# Neural-network predictions for possibly hypothetical materials (not first-principles results)

Crystal	Symmetry	Case	Functional	Remark	Result
tetragonal Ca2Ir4InGe3	P-4m2	-	ML-r²SCAN	-	modulus of elasticity in shear 43.2 GPa
monoclinic In6Se7	P2_1/m	F_{Se} center, growth conditions giving the lowest defect formation energy	ML-r2SCAN+rVV10 with HSE06 band edges	further charges may be stable	formation energy with the Fermi level at midgap 0.68 eV
monoclinic Li4PdGeO6	C2	-	ML-r²SCAN	-	electron band mass 2.9 m_0
YLuO3–SrZrO3 heterointerface, strained to SrTiO3 (001)	-	-	an ML model of a dielectric-dependent hybrid with spin–orbit coupling	this method failed a lab check	CBM of SrZrO3 relative to YLuO3 -1.49 eV
crystalline NbTaC2 gate on amorphous SiO2	-	-	ML-r²SCAN	a learned potential made the glass; this method failed a lab check	effective metal work function 4.00 eV
triclinic Li10Cd4Sn3N10	P1	-	ML-r²SCAN	-	isotopically pure average lattice thermal conductivity at 300 K (r2SCAN, BTE) 3.5 W m⁻¹ K⁻¹
monoclinic V2O(BO3)	P2_1/c	-	ML-HSE06	-	estimated band gap Eg 1.47 eV
a-AlSiYON (21.2 at.% Al, 14.8 at.% Si, 1.9 at.% Y, 57.7 at.% O and 4.3 at.% N)	-	-	an ML model of a learned potential	-	mass density ρm 2.81 g/cm3